Neural-network predictions for materials that may not exist

When an antimony dopant on a tin site in ZnIn2SnP4 in #121 is calculated with ML-r2SCAN with HSE06 band edges (remark: further charges may be stable), the transition level above valence band (+1/0) is 1.25 eV.
We ran ML-r2SCAN on Ru3O8 in #51 and found that its shear modulus is 100 GPa.
We ran an ML model of a dielectric-dependent hybrid+SOC on the KTaO3–Bi0.5La0.5ScO3 heterointerface, (001) orientation, at the in-plane lattice constant of Sr0.5Pb0.5TiO3 (remark: this method failed a lab check) and found that its electron barrier from the first layer into the second is 1.09 eV.
When SrGd2Si3O10 in #11 is calculated with ML-HSE06, the predicted band gap is 6.82 eV.
When CeSnOS2(103) surface in #129 is calculated with ML-r2SCAN+rVV10, the surface energy is 0.61 J/m².
We ran ML-r2SCAN+rVV10 with HSE06 band edges on the KAuO2 (011)/CaZn2As2 (10-11) heterojunction and found that its valence offset (film less substrate) is -2.57 eV.
We ran an ML model of a dielectric-dependent hybrid+SOC on the PbGe0.75Ti0.25O3–Bi0.5La0.5AlO3 heterointerface, (001) orientation, at the in-plane lattice constant of Ba0.5Pb0.5TiO3 (remark: this method failed a lab check) and found that its hole barrier from the first layer into the second is 0.67 eV.
When the (31-1) surface of SrLa2Zn23Ag4Rh2 in C2/m is calculated with ML-r2SCAN, the adsorption energy of CO by r2SCAN is -1.56 eV.
When a film of ZrGa on β-Ga2O3 (001) is calculated with ML-r2SCAN, the interface energy is -0.73 J/m².
When TaC on BeTe(110) is calculated with ML-r2SCAN, the interface energy is 1.48 J/m².
We ran ML-r2SCAN+rVV10 on Si23.5Al8.9Li4.8O62.8 glass (remark: a learned potential made the glass) and found that its density is 2.36 g/cm³.
We ran an ML model of a dielectric-dependent hybrid+SOC on the BiScO3–Ba0.5Ca0.5Hf0.75Ti0.25O3 heterointerface, (001) orientation, at the in-plane lattice constant of SrHf0.75Sn0.25O3 (remark: this method failed a lab check) and found that its hole barrier from the first layer into the second is 0.99 eV.
We ran ML-HSE06 on a chromium dopant on a copper site in Cu2GaBS4 in #82 (remark: further charges may be stable) and found that its transition level above valence band (+1/0) is 0.98 eV.
When PtSe3(132) surface in #63 is calculated with ML-r2SCAN+rVV10, the surface energy is 0.35 J/m².
We ran ML-r2SCAN on Pd4ZnIn3 in #123 and found that its shear modulus is 34.3 GPa.
We ran ML-HSE06 on an aluminum dopant on a silicon site in Ag10Si4O13 in #2 (remark: further charges may be stable) and found that its transition level above valence band (+1/0) is 0.05 eV.